Estimated by a model fitted to DFT

According to surrogate HSE06, interstitial H as a nearest neighbour of Co at an interstitial site in monoclinic HfO2 has an energy gain upon Co_i(0) + H_i(-1) → Co_i–H_i(-1) of 0.36 eV. At the ML-predicted HSE06 level, a nearest-neighbor pair of O at a C site and Mg replacing a C atom in 4H-SiC shows a binding energy evaluated at the valence band's top of -0.33 eV.